Estimated by a model fitted to DFT

* film of Imma BaAg₂ (011) on Pnma K₂SO₄ (100): surrogate r2SCAN+rVV10 (remark: this method failed a lab check: work of separation) work of separation 0.65 J/m²
* film of R3̄m Y₂C (101̄4) on P2₁3 PdGa (110): surrogate r2SCAN+rVV10 work of separation 2.48 J/m²
* film of Fm3̄m ScAs (100) on P3̄m1 Sb₂Te (0001): surrogate r2SCAN+rVV10 work of separation 0.54 J/m²
* film of Fm3̄m Au (110) on I4/mcm KInTe₂ (100): surrogate r2SCAN+rVV10 (remark: this method failed a lab check: work of separation) work of separation 0.8 J/m²
* film of Pm3̄m TbMg (110) on P4/mmm MnPt (110): surrogate r2SCAN+rVV10 work of separation 3.16 J/m²
* Cmcm ScSi(001) on I41/amd TiO2(112): surrogate r2SCAN+rVV10 (remark: this method failed a lab check: work of separation) work of separation 1.54 J/m²
* P4/mmm FePd(001) on P4/mmm CoPt(101): surrogate r2SCAN+rVV10 work of separation 4.56 J/m²
* film of Pnma HfSi (001) on I4₁/a CaWO₄ (112): surrogate r2SCAN+rVV10 (remark: this method failed a lab check: work of separation) work of separation 1.27 J/m²
* P-421m AgYTe2(001) on Fm-3m K2PtCl6(100): surrogate r2SCAN+rVV10 work of separation 0.36 J/m²
* Fm-3m Au(110) on P63mc CuI(10-10): surrogate r2SCAN+rVV10 (remark: this method failed a lab check: work of separation) work of separation 1.1 J/m²
* Pmmn CuTe(001) on Pnnm RuSb2(010): surrogate r2SCAN+rVV10 (remark: this method failed a lab check: work of separation) work of separation 0.36 J/m²
* film of P3̄m1 PtTe₂ (0001) on Fm3̄m Rh₂P (111): surrogate r2SCAN+rVV10 work of separation 1.7 J/m²
* Pb (001) bonded to B-terminated aluminium diboride-structured YB₂ (0001): surrogate r2SCAN+rVV10 (remark: this method has passed no lab check, and failed one on pairs that react) work of separation 2.2 J/m²
* film of Im3̄m Na (110) on I4̄2d CuAlS₂ (110): surrogate r2SCAN+rVV10 (remark: this method failed a lab check: work of separation) work of separation 0.78 J/m²
* film of Fm3̄m YSe (100) on Pnma SrRuO₃ (010): surrogate r2SCAN+rVV10 work of separation 4.5 J/m²
* film of Fm3̄m Co₂MnSi (111) on P6₃/mmc Os (0001): surrogate r2SCAN+rVV10 work of separation 4.73 J/m²
* film of I4̄2d ZnSnP₂ (110) on Pbam PbZrO₃ (100): surrogate r2SCAN+rVV10 work of separation 0.79 J/m²
* Pm-3m PrCd(100) on I4/mcm CuAl2(211): surrogate r2SCAN+rVV10 work of separation 2.45 J/m²
* film of Pnma TiSi (210) on R3̄c Fe₂O₃ (101̄1): surrogate r2SCAN+rVV10 (remark: this method failed a lab check: work of separation) work of separation 2.28 J/m²
* film of P6₃/mmc Sm (0001) on Pm3̄m FeNi₃ (110): surrogate r2SCAN+rVV10 work of separation 3.71 J/m²
* film of Pm3̄n Cr₃Si (111) on R3m InSe (0001): surrogate r2SCAN+rVV10 (remark: this method failed a lab check: work of separation) work of separation 1.75 J/m²
* film of P4/mmm FePt (100) on P6̄m2 MoP (101̄0): surrogate r2SCAN+rVV10 work of separation 4.08 J/m²
* film of P6₃/mmc PtSn (101̄0) on P6₃mc GaN (112̄0): surrogate r2SCAN+rVV10 (remark: this method failed a lab check: work of separation) work of separation 1.41 J/m²
* film of Cmcm KCuO₂ (010) on R3m MoS₂ (0001): surrogate r2SCAN+rVV10 work of separation 0.22 J/m²